Estimates, from a fitted model

Columns: ML-estimated band gap [eV]; ML-estimated volume per atom [Å³]; ML-estimated bulk modulus [GPa]; ML-estimated ΔH_f [eV/atom]; ML-estimated thermal conductivity [W/(cm K)]
Zr0.8Sn0.2Se2 = 0.86, 25.2, 38.9, -1.28, 0.0268
CdGa2SSe3 = 2.68, 24.7, 42.8, -0.79, 0.0181
Cs2SnI0.23Cl5.77 = 4.06, 31.5, 10.3, -1.76, 0.0067
Bi0.96Ga0.04CoO3 = 1.81, 12.95, 91, -1.29, 0.0294
RbZr2InS6 = 2.01, 26.8, 26.0, -1.52, 0.0152
Gd2S0.1W2.9O12 = 4.38, 14.50, 82, -2.72, 0.0224
Cd0.6Hg0.4H2S2 = 2.94, 18.03, 18.5, -0.29, 0.0115
Ga1.7Cu0.3S2.1 = 2.47, 20.6, 61, -0.89, 0.0285